compound; symmetry; method; remark; result
Cu2GeTe3(010) covered by MgO(100); -; ML-r2SCAN+rVV10; this method failed a lab check; interface separation energy 0.29 J m-2
Na2CaTaAs3; Pnma, no. 62; ML-DFT (r2SCAN); -; static ε_r 13.4